{"formula": "amorphous Si67Ta26Nb7 oxide", "xc": "ML-r2SCAN+rVV10", "remark": "a learned potential made the glass", "density ρ [g cm⁻³]": 3.75}
{"formula": "amorphous Al75B10Fe10Cu5", "xc": "ML-DFT-r2SCAN", "remark": "a learned potential made the glass", "density ρ [g cm⁻³]": 3.69}
{"formula": "amorphous Bi78Ge22 oxide", "xc": "ML-r2SCAN+rVV10", "remark": "a learned potential made the glass", "density ρ [g cm⁻³]": 7.74}
{"formula": "amorphous In13S12Sb72Se3", "xc": "ML-r2SCAN+rVV10", "remark": "a learned potential made the glass", "density ρ [g cm⁻³]": 5.92}
{"formula": "amorphous La0.57Ta0.24Al0.15Hf0.04O1.76", "xc": "ML-r2SCAN+rVV10", "remark": "a learned potential made the glass", "density ρ [g cm⁻³]": 6.60}
{"formula": "amorphous S86Si14", "xc": "ML-r2SCAN+rVV10", "remark": "a learned potential made the glass", "density ρ [g cm⁻³]": 2.05}
{"formula": "amorphous Pb0.68Zr0.16Mg0.12Si0.04O1.2", "xc": "ML-r2SCAN+rVV10", "remark": "a learned potential made the glass", "density ρ [g cm⁻³]": 7.21}
{"formula": "amorphous Li0.53Bi0.47O0.97", "xc": "ML-r2SCAN+rVV10", "remark": "a learned potential made the glass", "density ρ [g cm⁻³]": 6.55}
{"formula": "amorphous Al0.52Ti0.4Si0.08O1.74", "xc": "ML-r2SCAN+rVV10", "remark": "a learned potential made the glass", "density ρ [g cm⁻³]": 3.42}
{"formula": "amorphous Si0.33Al0.28B0.26Zn0.13O1.6", "xc": "ML-r2SCAN+rVV10", "remark": "a learned potential made the glass", "density ρ [g cm⁻³]": 2.65}
{"formula": "amorphous P6Si85Se9", "xc": "ML-r2SCAN+rVV10", "remark": "a learned potential made the glass", "density ρ [g cm⁻³]": 3.29}
{"formula": "amorphous Mg17Se50W33", "xc": "ML-r2SCAN+rVV10", "remark": "a learned potential made the glass", "density ρ [g cm⁻³]": 7.70}
{"formula": "amorphous Y0.67Zr0.33OxNy (N/(N+O) = 0.2)", "xc": "ML-r2SCAN+rVV10", "remark": "a learned potential made the glass", "density ρ [g cm⁻³]": 5.20}
{"formula": "amorphous Mo61Al25Nb7Bi7 oxide", "xc": "ML-r2SCAN+rVV10", "remark": "a learned potential made the glass", "density ρ [g cm⁻³]": 4.60}
{"formula": "amorphous Ge24S76", "xc": "ML-r2SCAN+rVV10", "remark": "a learned potential made the glass", "density ρ [g cm⁻³]": 2.47}
{"formula": "amorphous Si0.77Al0.15Ca0.08OxNy (N/(N+O) = 0.58)", "xc": "ML-r2SCAN+rVV10", "remark": "a learned potential made the glass", "density ρ [g cm⁻³]": 2.88}